Rough figures, taken from calculations and perturbed at random.

This section concerns N in Ta at 600 K, whose free energy change per solute atom on segregation from the bulk to grain boundaries in approximate r2SCAN is about -0.8 eV.
If approximate HSE06 is used for Cu as an interstitial at the interface of Ge on Si(001) (1.69×10¹⁴ per cm²) (remark: another sort of site lies lower), the resulting energy for Ge-site substitution in the second atomic layer of Ge with respect to the main interfacial site is about -0.12 eV.
For reference, the approximate HSE06+SOC electron barrier height shift for P for Si in the film (site 6, with 9 Ti as neighbours) at a contact of amorphous Ti0.62(Si,Ge)0.38 on Si0.5Ge0.5, sample 1 is about -0.1 eV.
The predicted VBO (Ca₂PI − Ge₂Sb₂Te₅) for Ge₂Sb₂Te₅(0001) covered by Ca₂PI(0001), using approximate r²SCAN+rVV10 with HSE06 band edges, is about -1.2 eV.
